Surrogate-model predictions

| crystal | method | remark | result |
|---|---|---|---|
| P42/mnm RuO2(100) on F-43m InSb(100) | ML-r2SCAN+rVV10 | this method failed a lab check: work of separation | ideal work of separation (W_sep) 1.31 J/m^2 |
| tetragonal TaRu(101)/face-centered cubic Ni(111) | ML-r2SCAN+rVV10 | - | ideal work of separation (W_sep) 4.91 J/m^2 |
| tetragonal FePd(001)/cubic GeTe(110) | ML-r2SCAN+rVV10 | this method failed a lab check: work of separation | ideal work of separation (W_sep) 1.89 J/m^2 |
| hexagonal Ti(10-11)/orthorhombic ScSi(111) | ML-r2SCAN+rVV10 | - | ideal work of separation (W_sep) 3.21 J/m^2 |
| P3221 SiO2(10-10) on P2/c YTaO4(001) | ML-r2SCAN+rVV10 | - | ideal work of separation (W_sep) 3.36 J/m^2 |
| cubic LaS(100)/tetragonal HfH2(101) | ML-r2SCAN+rVV10 | - | ideal work of separation (W_sep) 1.12 J/m^2 |
| tetragonal Cu2HgSiTe4(001)/tetragonal AgLaOS(102) | ML-r2SCAN+rVV10 | - | ideal work of separation (W_sep) 0.61 J/m^2 |
| cubic SrHg(110)/orthorhombic La3TaO7(001) | ML-r2SCAN+rVV10 | this method failed a lab check: work of separation | ideal work of separation (W_sep) 1.42 J/m^2 |
| face-centered cubic Rh(110)/cubic ZnTe(100) | ML-r2SCAN+rVV10 | this method failed a lab check: work of separation | ideal work of separation (W_sep) 2.04 J/m^2 |
| La(111)–HfSi2(101) (C49 structure) interface | ML-r2SCAN+rVV10 | this method has passed no lab check, and failed one on pairs that react | separation work 2.7 J/m^2 |
| P4/nmm TaMoN(001) on C2/m TiO(20-1) | ML-r2SCAN+rVV10 | - | ideal work of separation (W_sep) 2.8 J/m^2 |
| NaCl-type PaN(111)/6H SiC(0001)B | ML-r2SCAN+rVV10 | this method failed a lab check: work of separation | ideal work of separation (W_sep) 4.69 J/m^2 |